Output of a DFT surrogate for real and hypothetical materials (not calculations).

[ML-r2SCAN+rVV10] Bi2CdK4Te8 [Cmcm]: effective mass of electrons = 0.3 m0
[ML-r2SCAN with HSE06's shift] amorphous P20Te75Se5 (remark: a learned potential made the glass; this method failed a lab check): estimated Tauc gap = 0.5 eV
[ML-r2SCAN+rVV10 with HSE06 band edges] Sn (100) bonded to LiCl (001): electron Schottky barrier = 4.0 eV
[ML-r2SCAN] CaRu2Mn2 [Fddd]: formation energy = -0.1 eV atom⁻¹
[an ML model of the study of a defect (r2SCAN, against HSE06's band edges)] trimagnesium dinitride [I4/mmm], Ag_i center (remark: further charges may be stable): defect formation enthalpy at mid-gap E_F under the growth conditions most favourable to the defect = 4.2 eV
[ML-r2SCAN+rVV10] film of Zr2Ni (110) (I4/mcm) on Si2CN4 (100) (Aea2) (remark: this method failed a lab check): work of interfacial separation = 2.6 J m-2
[ML-r2SCAN] amorphous In56Ge44 oxide (remark: a learned potential made the glass): static relative permittivity = 13
[ML-r2SCAN+U] LaMn2O7Sm [Pnma]: bulk elastic modulus = 193 GPa
[ML-r2SCAN+rVV10] film of ScPdSb (100) (F-43m) on CrN (100) (Fm-3m) (remark: this method failed a lab check): work of interfacial separation = 1.4 J m-2
[ML-r2SCAN+rVV10] CoAl (110) bonded to RuB2 (110) (remark: this method failed a lab check): work of separation (WoS) = 4.0 J m-2
[ML-r2SCAN with HSE06 band edges] ordered Mg0.25Zn0.75Se [I-42m], V_Se center, growth conditions most conducive to defect formation (remark: further charges may be stable): formation energy for E_F in the middle of the band gap = 2.1 eV
[ML-r2SCANh] Hf8O15 [P1] (remark: without LO-TO splitting): top zone-centre optical mode = 779 1/cm
[ML-r2SCAN+rVV10] Ta0.79Nb0.12Ga0.09O2.41 glass (remark: a learned potential made the glass): density ρ = 6.9 g/cm3
[ML-r2SCAN] Fe2ORaS2 [P1]: effective mass of electrons = 7 m0
[ML-r2SCAN+rVV10 with HSE06 band edges] film of Ca3VN3 (001) (Cmcm) on ZrO2 (001) (P42/nmc): hole barrier from Ca3VN3 into ZrO2 = 3.5 eV
[ML-r2SCAN with HSE06 band edges] Nb3Pt on a N-terminated diamond (001) substrate (remark: this method failed a lab check): electron Schottky barrier = 3.4 eV
[ML-r2SCAN+rVV10 with HSE06 band edges] In4Sn3O12 (001) (P-1) contacted by NbGe2 (10-11) (P6222) (remark: this method failed a lab check): electron Schottky barrier = -0.4 eV
[ML-r2SCAN] O3RaRu [Pnma]: formation energy = -1.9 eV atom⁻¹
[ML-r2SCAN] O4Sc2Zn [Fd-3m], (100) surface plane, from the bulk band edges: valence band maximum below the vacuum level = 5.9 eV
[ML-r2SCAN+rVV10] bilayer of CuC3NH4I (remark: this method failed a lab check): interlayer separation energy = 0.22 J m-2
[ML-HSE06] Hg3O12PbTi4 [Im-3]: estimated bandgap energy = 2.9 eV
[ML-r2SCAN+rVV10] barium monotelluride [Fm-3m], (100) surface plane, from the bulk band edges: valence band maximum below the vacuum level = 4.6 eV
[ML-r2SCAN+rVV10] monolayer ZrSe2 on Tl(0001): unrelaxed work of separation W_sep = 0.6 J m-2
[ML-r2SCAN] amorphous Ag19S81 (remark: a learned potential made the glass): static relative permittivity = 12